ML estimates for materials that may not exist.

| crystal | functional | remark | VBO (first layer relative to the second layer) [eV] |
|---|---|---|---|
| β-Al₀.₇₅Ga₁.₂₅O₃/β-Al₁.₂₅In₀.₂₅Ga₀.₅O₃ heterojunction on a (001) β-Al₁.₅In₀.₂₅Ga₀.₂₅O₃ substrate | an ML model of a dielectric-dependent hybrid + spin-orbit coupling | this method failed a lab check | 0.12 |